Estimated by a model fitted to DFT

| Formula | Theory | Remark | Result |
|---|---|---|---|
| CuZn(110)/V-terminated cubic perovskite-type SrVO$_3$(001) | surrogate r2SCAN+rVV10 | this method has passed no lab check, and failed one on pairs that react | work of interfacial separation per unit area 1.12 J/m² |
| R$\bar{3}$m Cs$_2$O(10$\bar{1}$4)/I4/m Ba$_2$CaWO$_6$(110) stack | surrogate r2SCAN+rVV10 | - | interface separation energy 1.62 J/m² |
| P-31c Ti6O(10-10) on P-6m2 ZrTe(10-11) | surrogate r2SCAN+rVV10 | - | interface separation energy 2.91 J/m² |
| Pnma HfSi(110)/P6$_3$/mmc V$_2$AlC(0001) stack | surrogate r2SCAN+rVV10 | - | interface separation energy 3.92 J/m² |